ML-r2SCAN+rVV10 predicts that orthorhombic TeOF2 [Pca21] has an estimated volume deformation potential of the minimum direct band gap of 1.79 eV.

ML-r2SCAN+rVV10 gives Zn3SSe2 [Cc] an estimated volume deformation potential of the minimum direct band gap of -4.65 eV.